## SrGePtAl2 (space group P1, triclinic)
ML-r2SCAN results
predicted band gap: 0.00 eV

## amorphous Fe61Co24P15
ML-r2SCAN results
remark: a learned potential made the glass
density: 7.54 g/cm³